## Hf₂Zr₃RuSe₃S₉ [C2/c]
ML-r2SCAN+rVV10 and r2SCAN results
band strength A of the most intense IR absorption: 2173 km/mol